Surrogate-model predictions

Q: What does estimated HSE give for the Fe-Ge pair (Fe$_{i}$–Ge$_{In}$) in cubic diindium trioxide?
A: The binding energy (isolated defects minus complex) for neutral pair from neutral constituents is 0.21 eV.

Q: What does ML-predicted HSE give for the Cr-Sb pair (Cr$_{i}$–Sb$_{In}$) in indium monophosphide (InP) (remark: shallow levels aren't counted)?
A: The ε(+/0) − E$_{v}$ is 1.3 eV.

Task: estimate the ML-predicted HSE result for interstitial Li next to interstitial vanadium (V, which isn't a vacancy) in zinc-blende GaAs (F-43m).
Answer: binding energy (isolated defects minus complex) for Li$_{i}$ (q = +1) + vanadium$_{i}$ (q = +1) → (Li$_{i}$-vanadium$_{i}$) (q = +2) -0.07 eV

Q: What does surrogate HSE give for the vacancy-Mg pair (V$_{Zr}$–Mg$_{Zr}$) in monoclinic zirconium(IV) oxide (P2$_{1}$/c, No. 14) (remark: shallow levels aren't counted)?
A: The E$_{c}$ − ε(0/2−) is 3.58 eV.